# Predictions of a model fitted to DFT

With ML-r²SCAN, we obtain for Sr₃YAl₈ (R3m) a B_0 of 59 GPa.

Calculations on CaAl₂SiS₆ (P4/ncc) with ML-r²SCAN (remark: without LO-TO splitting) yield a highest Γ-point phonon frequency of 602 cm⁻¹.

With ML-HSE, we obtain for MnNiO (P6̄2m) an estimated band gap of 0.00 eV.

With ML-r2SCAN+rVV10, we obtain for Mg-S-Bi glass (31 at.% S and 26 at.% Bi, balance Mg) (remark: a learned potential made the glass) a gravimetric density of 4.72 g/cm^3.

Calculations on HfNb₆Mo₂ (C2/m) with ML-r²SCAN yield an elastic shear modulus of 41.7 GPa.

Calculations on RbNa₂Bi (Fm3̄m) with ML-HSE yield an estimated band gap of 0.64 eV.

Calculations on an orthorhombic YAlO₃ (100)/cubic InSb (110) junction with ML-r2SCAN+rVV10 (remark: this method failed a lab check) yield a work of interfacial separation of 0.55 J/m^2.

With ML-r2SCAN+rVV10, we obtain for aluminum silicon barium strontium oxide glass (Si/(Al+Si+Ba+Sr) = 0.14, Ba/(Al+Si+Ba+Sr) = 0.1, Sr/(Al+Si+Ba+Sr) = 0.04) (remark: a learned potential made the glass) an E-modulus of 103 GPa.